Machine-learning estimates, not calculations

| Formula | Method | Work of separation [J/m²] |
|---|---|---|
| Fm-3m CaSe(100) on Pn-3m SiC2N4(100) | ML-r2SCAN+rVV10 | 0.79 |
| F-43m YNiSb(100) on F-43m InSb(100) | ML-r2SCAN+rVV10 | 1.78 |